Task: estimate the ML-r²SCAN+rVV10 with HSE06 band edges result for the tantalum phosphide (103)/silver thioarsenate (010) interface, fit 2 (remark: this method failed a lab check).
Answer: electron barrier 0.66 eV

Q: What does ML-r²SCAN+rVV10 with HSE06 band edges give for the aluminum (110)/Sr3GaN3 (0001) interface (remark: this method failed a lab check)?
A: The electron barrier is -0.58 eV.

Task: estimate the ML-r²SCAN+rVV10 with HSE06 band edges result for the chrome carbide (001)/AlGaAs2 (112) [zincblende (110)] interface (remark: this method failed a lab check).
Answer: electron barrier 0.64 eV

Task: estimate the ML-r²SCAN+rVV10 with HSE06 band edges result for the hexagonal cobalt (10-10)/magnesium aluminate (110) interface (remark: this method failed a lab check).
Answer: electron barrier 3.36 eV